These calculated values have been blurred a little, so none is exact

At the approximate HSE06 hybrid DFT level, C on N's site next to Mg on Ga's site in wurtzite GaN in P63mc shows an E_bind (E_F at the CBM, positive = bound) of -1.28 eV.

At the approximate HSE06 hybrid DFT level, C on Si's site next to O on C's site in 4H-SiC in P63mc shows an E_bind (C_Si^{0} + O_C^{2+} -> (C_Si–O_C)^{2+}, positive = bound) of 1.98 eV.

According to approximate HSE06 hybrid DFT, Sc on Hf's site next to Sr on Hf's site in HfZrO4 in Pc (an ordered alloy) has an E_bind (neutral pair from neutral constituents, positive = bound) of 0.78 eV.

According to approximate HSE06 hybrid DFT, a defect pair of calcium replacing zirconium and silicon replacing zirconium (CaZr–SiZr) in monoclinic zirconium oxide (remark: some electrons of Ca_Zr–Si_Zr(-3) may be the host's own; some electrons of Si_Zr(-2) may be the host's own) has an E_bind (E_F at the CBM, positive = bound) of -0.51 eV.

At the approximate HSE06 hybrid DFT level, Be_i migration in zircon-type hafnium orthosilicate in I4_1/amd (doubly positive) shows a [0 0 1] migration barrier of 0.76 eV.

According to approximate HSE06 hybrid DFT, a defect pair of a substitutional bismuth dopant and nitrogen in an interstitial position (Bi_Si–N_i) in elemental silicon (Si) has an E_bind (E_F at the VBM, positive = bound) of -0.11 eV.

At the approximate HSE06 hybrid DFT level, a defect pair of fluorine replacing oxygen and the aluminum vacancy (FO–VAl) in theta-aluminium oxide shows a (0/-) charge transition level below the CBM of 5.46 eV.

According to approximate HSE06 hybrid DFT, C on O's site next to C on O's site in monoclinic HfO2 in P21/c (remark: a level of C_O–C_O may be missing) has an E_bind (C_O^{-} + C_O^{-} -> (C_O–C_O)^{2-}, positive = bound) of 2.72 eV.

According to approximate HSE06 hybrid DFT, a vacancy of As next to a vacancy of Ga in zinc-blende GaAs in F-43m has a (0/2-) charge transition level below the CBM of 0.61 eV.